Compound	Functional	Remark	Energy of formation [eV/atom]
melt-quenched amorphous Zn34Se66 (at.%)	ML-r²SCAN+rVV10	a learned potential made the glass	-0.41